Surrogate-model predictions

Within ML-predicted r2SCAN+rVV10, Fm-3m Al(100) on R-3m PdCoO2(01-15) is found to have a work of separation of 3.9 J/m².
Within ML-predicted r2SCAN+rVV10, a MgCu₂(100)/PdHg(111) junction is found to have a work of separation of 2.7 J/m².
Within ML-predicted r2SCAN+rVV10, a hexagonal YSi₂(101̄0)/UO₃(110) junction (remark: this method failed a lab check: work of separation) is found to have a work of separation of 1.2 J/m².
a RbI(100)/CsAuCl₃(112) junction was studied in ML-predicted r2SCAN+rVV10, where its work of separation equals 0.1 J/m².
a Hf₃AlN(001)/Ga₂AsP(100) [zincblende (110)] junction was studied in ML-predicted r2SCAN+rVV10 (remark: this method failed a lab check: work of separation), where its work of separation equals 2.1 J/m².
a hexagonal YSi₂(112̄0)/Fe(100) junction was studied in ML-predicted r2SCAN+rVV10, where its work of separation equals 3.6 J/m².
Within ML-predicted r2SCAN+rVV10, a NbSi₂(0001)/FeRh(110) junction is found to have a work of separation of 4.1 J/m².
a Zr₅Te₄(110)/Co₂FeAl(100) junction was studied in ML-predicted r2SCAN+rVV10, where its work of separation equals 2.1 J/m².
a Ti₆Ge₅(110)/hexagonal NbN(101̄0) junction was studied in ML-predicted r2SCAN+rVV10, where its work of separation equals 2.7 J/m².
an YRh₂(110)/Cu₃Au(110) junction was studied in ML-predicted r2SCAN+rVV10, where its work of separation equals 3.9 J/m².
Within ML-predicted r2SCAN+rVV10, a W₅Si₃(100)/ZrTe₂(0001) junction is found to have a work of separation of 1.2 J/m².
a V₃S(101)/Ta₂N(101̄0) junction was studied in ML-predicted r2SCAN+rVV10, where its work of separation equals 4.2 J/m².
Within ML-predicted r2SCAN+rVV10, an Y₂BiO₂(001)/In(101) junction is found to have a work of separation of 2 J/m².
Within ML-predicted r2SCAN+rVV10, a Pt(100)/GaAs(100) junction (remark: this method failed a lab check: work of separation) is found to have a work of separation of 3.7 J/m².
a LiGa(111)/YSi(010) junction was studied in ML-predicted r2SCAN+rVV10, where its work of separation equals 1.6 J/m².
Within ML-predicted r2SCAN+rVV10, a Pd(110)/Fe₃Al₂Si₄(021) junction is found to have a work of separation of 4.4 J/m².
Within ML-predicted r2SCAN+rVV10, Pm-3m TbMg(111) on P63/mmc Er(0001) is found to have a work of separation of 2.1 J/m².
Within ML-predicted r2SCAN+rVV10, an Yb(100)/Cu₂HgGeS₄(001) junction (remark: this method failed a lab check: work of separation) is found to have a work of separation of 3.7 J/m².
Within ML-predicted r2SCAN+rVV10, Im-3m Li(111) on Pm-3n Nb3Pt(111) is found to have a work of separation of 2.5 J/m².
a hexagonal Co(101̄0)/BaAg₂(011) junction was studied in ML-predicted r2SCAN+rVV10, where its work of separation equals 2 J/m².
an YAg(110)/CaMg₂As₂(0001) junction was studied in ML-predicted r2SCAN+rVV10 (remark: this method failed a lab check: work of separation), where its work of separation equals 1.3 J/m².
Within ML-predicted r2SCAN+rVV10, a Cr₃C(010)/LuPd(100) junction is found to have a work of separation of 4 J/m².
a MgO(100)/Pb₂OClF(010) junction was studied in ML-predicted r2SCAN+rVV10, where its work of separation equals 0.3 J/m².
a TiH₂(101)/ScAs(100) junction was studied in ML-predicted r2SCAN+rVV10, where its work of separation equals 1.5 J/m².